Estimates, from a fitted model

Columns: ML-estimated bulk modulus [GPa]; ML-estimated Debye temperature [K]
CuNa5SeO2, 37 308
Cd0.1Cu0.9Br2 (cadmium copper bromide), 15 142
EuNi3Si0.064P0.256, 120 283
MnFeO4 (manganese iron oxide), 150 583
Tm0.384In0.576Te (thulium indium telluride), 31 167
CdN2 (cadmium nitride), 67 290
CaSi2Ni, 90 466
monoclinic Bi3Ca4DyO10 (bismuth calcium dysprosium oxide) (Cm), 69 313